MgNi₄Sn₆ (space group I4̄2m, tetragonal) by ML-DFT-r2SCAN -> estimated band gap 0.00 eV
CsKTi₂Tl₂O₆ (space group P1̄, triclinic) by ML-DFT-HSE06 -> estimated band gap 3.97 eV
melt-quenched amorphous LaZrOxNy (La:Zr = 92:8, O:N = 66:34) by ML-r2SCAN with HSE06's shift (remark: a learned potential made the glass; this method failed a lab check) -> estimated Tauc gap 2.86 eV
a-Co₀.₆₂Nb₀.₂₄Fe₀.₀₉B₀.₀₅ by ML-DFT-r2SCAN (remark: a learned potential made the glass) -> formation energy 0.05 eV/atom